## amorphous Ge–As–Sb–Se (19 at.% Ge, 33 at.% As, 7 at.% Sb and 41 at.% Se)
an ML model of a learned potential results
volumetric mass density: 4.54 g/cm3

## amorphous Y–Ge–As–Te (4 at.% Y, 7 at.% Ge, 5 at.% As and 84 at.% Te)
an ML model of a learned potential results
volumetric mass density: 5.60 g/cm3

## amorphous Te-Al-O-N (cation ratio Te:Al = 55:45, N/(N+O) = 0.4)
an ML model of a learned potential results
volumetric mass density: 4.26 g/cm3

## amorphous Ge–As–Te–Se (17 at.% Ge, 17 at.% As, 24 at.% Te and 42 at.% Se)
an ML model of a learned potential results
volumetric mass density: 4.53 g/cm3

## amorphous Si-Al-Ta-Ti-O-N (cation ratio Si:Al:Ta:Ti = 47:37:10:6, N/(N+O) = 0.37)
an ML model of a learned potential results
volumetric mass density: 3.49 g/cm3

## amorphous Ga73Sr27 oxide
an ML model of a learned potential results
volumetric mass density: 4.23 g/cm3

## amorphous SrSiTaOx (Sr:Si:Ta = 44:37:19)
an ML model of a learned potential results
volumetric mass density: 4.54 g/cm3

## amorphous Si54Ta28Al18 oxynitride with 19% N
an ML model of a learned potential results
volumetric mass density: 4.03 g/cm3

## amorphous ScSiAlOx (Sc:Si:Al = 49:30:21)
an ML model of a learned potential results
volumetric mass density: 3.14 g/cm3

## amorphous Mg39Ge34Sc27 oxide
an ML model of a learned potential results
volumetric mass density: 3.63 g/cm3

## amorphous Ga–Si–Te–S (21 at.% Ga, 7 at.% Si, 58 at.% Te and 14 at.% S)
an ML model of a learned potential results
volumetric mass density: 4.78 g/cm3

## amorphous SiAlMgOx (Si:Al:Mg = 56:24:20)
an ML model of a learned potential results
volumetric mass density: 2.46 g/cm3

## amorphous Al–Ge–Sb–Te–Se (15 at.% Al, 16 at.% Ge, 12 at.% Sb, 8 at.% Te and 49 at.% Se)
an ML model of a learned potential results
volumetric mass density: 4.59 g/cm3

## amorphous silicon magnesium oxide (Mg/(Si+Mg) = 0.03)
an ML model of a learned potential results
volumetric mass density: 2.19 g/cm3

## amorphous silicon aluminum lanthanum oxide (Al/(Si+Al+La) = 0.11, La/(Si+Al+La) = 0.08)
an ML model of a learned potential results
volumetric mass density: 2.55 g/cm3

## amorphous Al74Y26 oxynitride with 27% N
an ML model of a learned potential results
volumetric mass density: 3.69 g/cm3

## amorphous SiYTiTaOx (Si:Y:Ti:Ta = 67:18:11:4)
an ML model of a learned potential results
volumetric mass density: 3.04 g/cm3

## amorphous Sb oxynitride with 23% N
an ML model of a learned potential results
volumetric mass density: 5.05 g/cm3

## amorphous Ti-Si-O-N (cation ratio Ti:Si = 69:31, N/(N+O) = 0.21)
an ML model of a learned potential results
volumetric mass density: 3.75 g/cm3

## amorphous Sb21Ge13Si12S54
an ML model of a learned potential results
volumetric mass density: 3.19 g/cm3

## amorphous Si–As–Te–Se (4 at.% Si, 34 at.% As, 9 at.% Te and 53 at.% Se)
an ML model of a learned potential results
volumetric mass density: 4.26 g/cm3

## amorphous Ge–Si–As–Se (29 at.% Ge, 17 at.% Si, 19 at.% As and 35 at.% Se)
an ML model of a learned potential results
volumetric mass density: 4.16 g/cm3

## amorphous Ge–Si–Se (5 at.% Ge, 37 at.% Si and 58 at.% Se)
an ML model of a learned potential results
volumetric mass density: 3.22 g/cm3

## amorphous As53La47 oxynitride with 27% N
an ML model of a learned potential results
volumetric mass density: 5.30 g/cm3

## amorphous AlLaSiSrOx (Al:La:Si:Sr = 50:37:6:7)
an ML model of a learned potential results
volumetric mass density: 4.43 g/cm3

## amorphous Ga–Ge–Si–Te–S (2 at.% Ga, 35 at.% Ge, 12 at.% Si, 26 at.% Te and 25 at.% S)
an ML model of a learned potential results
volumetric mass density: 4.01 g/cm3

## amorphous Ga11Ge4S85
an ML model of a learned potential results
volumetric mass density: 2.30 g/cm3

## amorphous Ga–Se–S (34 at.% Ga, 20 at.% Se and 46 at.% S)
an ML model of a learned potential results
volumetric mass density: 3.53 g/cm3

## amorphous Ge7Si5S80Te8
an ML model of a learned potential results
volumetric mass density: 2.41 g/cm3

## amorphous Ge31Si15Se54
an ML model of a learned potential results
volumetric mass density: 4.05 g/cm3

## amorphous Si–As–S (20 at.% Si, 9 at.% As and 71 at.% S)
an ML model of a learned potential results
volumetric mass density: 1.93 g/cm3

## amorphous Si–As–S (10 at.% Si, 36 at.% As and 54 at.% S)
an ML model of a learned potential results
volumetric mass density: 2.71 g/cm3